# Surrogate-model predictions

## K3Mo2Br9 (space group P63/m)
ML-r²SCAN+U+rVV10 and HSE06 results
ε_inf: 3.44